# Neural-network predictions for possibly hypothetical materials

| formula | functional | remark | mean bond distance [Å] |
|---|---|---|---|
| ZnInSiOx glass (Zn:In:Si = 45:35:20) | ML-r²SCAN+rVV10 | a learned potential made the glass | 1.994 |